Values estimated by a neural network for known or invented materials (not first-principles results)

With ML-HSE06, we obtain for orthorhombic PdNiCs4SbP3 (space group Amm2, no. 38) a high-frequency dielectric constant ε∞ of 6.28.